# Neural-network predictions for known or invented materials (not simulated directly)

[ML-DFT-HSE06] CuC2N2H10Cl4 (space group P21/c): predicted band gap = 2.71 eV
[ML-DFT-r2SCAN] Ni2PdPtN (space group P4/mmm): energy of formation = 0.02 eV/atom